RuReO6 (21-31) (R-3)
functional: ML-r2SCAN
surface energy: 0.7 J/m2

AlAsO4 (P21), (20-1) surface
functional: ML-r2SCAN
surface energy: 0.9 J/m2

MgNb2O6 (110) (P21/c)
functional: ML-r2SCAN+U
surface energy: 1.0 J/m2

Zr2ZnGa3 (001) (Fmmm)
functional: ML-r2SCAN
surface energy: 1.6 J/m2